crystal & symmetry & system & theory & remark & transition level ε(0/+1) measured from the VBM [eV] \\
\hline
Bi2Mo3O12 & P21/c & F on O's site & ML-r²SCAN with HSE06 band edges & further charges may be stable & 2.90 \\
scandium aluminum phosphide ScAlP$_{2}$ & R3m, #160 & P-on-Sc antisite & ML-r²SCAN with HSE06 band edges & further charges may be stable & 1.00 \\
ZnSb2O6 & P42/mnm & interstitial H & ML-r²SCAN with HSE06 band edges & further charges may be stable & 2.73 \\
magnesium tantalum nitride Mg$_{2}$TaN$_{3}$ & C2/m, #12 & Y atom occupying a Mg lattice site & ML-r²SCAN with HSE06 band edges & further charges may be stable & 2.09 \\
Cu2CdSiTe2Se2 & Fmm2 & N on Si's site & ML-HSE06 & further charges may be stable & 0.33 \\
magnesium lanthanum oxide MgLa$_{2}$O$_{4}$ & P6$_{3}$, #173 & native La interstitial & ML-HSE06 & further charges may be stable & 4.73 \\
zinc tungsten oxide Zn$_{2}$WO$_{4}$ & C2/c, #15 & H at an interstitial site & ML-HSE06 & further charges may be stable & 1.17 \\
YSbO$_{4}$ & C2/c, #15 & W atom occupying a Sb lattice site & ML-DD-RSH-CAM & further charges may be stable & 4.38 \\
ordered CdTe$_{0.25}$Se$_{0.25}$S$_{0.5}$ & No. 121 & point defect $\mathrm{Fe_{Cd}}$ & ML-HSE06 & further charges may be stable & 0.37 \\
Sr(OCN)2 & C2/c & Cl on O's site & ML-r²SCAN with HSE06 band edges & further charges may be stable & 3.13 \\
zinc titanium oxide ZnTiO$_{3}$ & P4mm, #99 & F atom occupying an O lattice site & ML-r²SCAN with HSE06 band edges & further charges may be stable & 3.31 \\
lutetium niobium oxide LuNbO$_{4}$ & P2/c, #13 & Cl atom occupying an O lattice site & ML-HSE06 & further charges may be stable & 3.93 \\
lithium calcium phosphide Li$_{4}$CaP$_{2}$ & R-3m, #166 & P vacancy & ML-r²SCAN with HSE06 band edges & further charges may be stable & 1.67 \\
Zn3CdSe4 & I-42m & I on Se's site & ML-r²SCAN with HSE06 band edges & further charges may be stable & 2.11 \\
Ga$_{4}$GeO$_{8}$ & C2/m, #12 & Si atom occupying a Ga lattice site & ML-r²SCAN with HSE06 band edges & further charges may be stable & 4.24 \\
zinc gallium sulfide ZnGa$_{2}$S$_{4}$ & Imma, #74 & Ga-on-Zn antisite & ML-DD-RSH-CAM & further charges may be stable & 1.72 \\
zirconium sulfide ZrS$_{2}$ & R-3m, #166 & F at an interstitial site & ML-HSE06 & further charges may be stable & 0.75 \\
La2O3 & Cmc21 & F on O's site & ML-r²SCAN with HSE06 band edges & further charges may be stable & 4.63 \\
palladium zirconium titanium oxide Pd$_{3}$ZrTi$_{2}$O$_{9}$ & Cm, #8 & Nb atom occupying a Zr lattice site & ML-DD-RSH-CAM & further charges may be stable & 2.35 \\
ScSnTe3 & P-31m & I on Te's site & ML-r²SCAN+rVV10 with HSE06 band edges & further charges may be stable & 0.73 \\
TmYO$_{2}$Cl$_{2}$ & P3m1, #156 & native O interstitial & ML-HSE06 & further charges may be stable; 4f levels left out & 0.89 \\
ZnV2O6 & C2/m & Cu on Zn's site & ML-HSE06 & further charges may be stable & 0.68 \\
CaMg2As2 & P-3m1 & interstitial As & ML-r²SCAN with HSE06 band edges & further charges may be stable & 0.85 \\
titanium selenide TiSe$_{3}$ & P2$_{1}$/m, #11 & As atom occupying a Se lattice site & ML-HSE06 & further charges may be stable & 0.03 \\
thallium plutonium fluoride Tl$_{2}$PuF$_{6}$ & P4$_{2}$/mnm, #136 & C atom occupying a Pu lattice site & ML-r²SCAN with HSE06 band edges & further charges may be stable & 1.17 \\
Ba4Sb6O19 & I23 & Br on O's site & ML-HSE06 & further charges may be stable & 2.75 \\
beryllium titanium nitride Be$_{5}$TiN$_{4}$ & Pmmn, #59 & N vacancy & ML-HSE06 & further charges may be stable & 1.35 \\
Si$_{3}$AsN$_{3}$ & P1, #1 & N vacancy & ML-HSE06 & further charges may be stable & 1.91 \\
Sr$_{2}$InSbN$_{4}$ & Pmn2$_{1}$, #31 & N vacancy & ML-DD-RSH-CAM & further charges may be stable & 1.98 \\
zirconium selenide ZrSe$_{3}$ & P2$_{1}$/m, #11 & Au atom occupying a Se lattice site & ML-r²SCAN+rVV10 with HSE06 band edges & further charges may be stable & 0.30 \\
KYP2Se6 & P212121 & Te on Se's site & ML-HSE06 & further charges may be stable & 0.28 \\
gallium nitride GaN & F-43m, #216 & Te atom occupying a N lattice site & ML-r²SCAN with HSE06 band edges & further charges may be stable & 2.99 \\